| Formula | Functional | Remark | Formation energy E_f [eV/atom] |
|---|---|---|---|
| amorphous Ag28Se49Te23 | ML-r2SCAN+rVV10 | a learned potential made the glass | 0.03 |
| amorphous Ge11In47Ag42 | ML-r2SCAN+rVV10 | a learned potential made the glass | 0.07 |
| amorphous (SiO2)0.876(B2O3)0.079(Al2O3)0.045 | ML-r2SCAN+rVV10 | a learned potential made the glass | -2.92 |
| amorphous N58Si36O6 at 2.878 g/cm³ | ML-r2SCAN+rVV10 | a learned potential made the glass | -1.19 |
| amorphous (HfO2)0.768(Al2O3)0.13(ZrO2)0.102 | ML-r2SCAN+rVV10 | a learned potential made the glass | -3.62 |
| amorphous As26Sb18Se56 (at.%) | ML-r2SCAN+rVV10 | a learned potential made the glass | -0.08 |
| amorphous Ni71Hf17Zr12 (at.%) | ML-DFT (r2SCAN) | a learned potential made the glass | -0.33 |
| amorphous (Sc2O3)0.89(P2O5)0.09(Ta2O5)0.02 | ML-r2SCAN+rVV10 | a learned potential made the glass | -3.65 |
| amorphous Zn56Mo29Al15 oxide | ML-r2SCAN+rVV10 | a learned potential made the glass | -2.13 |
| amorphous Sr92N8 (at.%, density 2.512 g/cm³) | ML-r2SCAN+rVV10 | a learned potential made the glass | -0.03 |
| amorphous In8Ge27Te65 (at.%) | ML-r2SCAN+rVV10 | a learned potential made the glass | -0.01 |
| amorphous W65Ti35 (at.%) | ML-DFT (r2SCAN) | a learned potential made the glass | 0.26 |
| amorphous Si0.83Al0.17O1.615N0.2 | ML-r2SCAN+rVV10 | a learned potential made the glass | -2.73 |
| amorphous (Al2O3)0.521(ZrO2)0.347(Nb2O5)0.107(La2O3)0.025 | ML-r2SCAN+rVV10 | a learned potential made the glass | -3.28 |
| amorphous (P2O5)0.312(B2O3)0.268(Al2O3)0.205(SiO2)0.214 | ML-r2SCAN+rVV10 | a learned potential made the glass | -2.67 |
| amorphous Zr31Ni40Nb29 | ML-DFT (r2SCAN) | a learned potential made the glass | -0.14 |